# Estimates from a network trained on simulations for real and hypothetical materials

Compound, Symmetry, Case, Method, Energy to exchange two nearby atoms [eV]
FeAl3, Pm-3m, "Fe and Al on each other's sites, charge: 0", ML-r2SCAN meta-GGA, 1.28
La₃Au₃Te₄ (lanthanum gold telluride), I4̄3d, "Au and Te on each other's sites, charge: 0", ML-r2SCAN+rVV10, 3.01
vanadium copper carbide V₁₅CuC₈, Cm, "Cu/V site exchange, charge: 0", ML-r2SCAN meta-GGA, 1.91
ordered Mg₀.₆Cd₀.₄O, P4/nmm, "Mg_Cd + Cd_Mg antisite pair, charge: 0", ML-r2SCAN meta-GGA, -0.31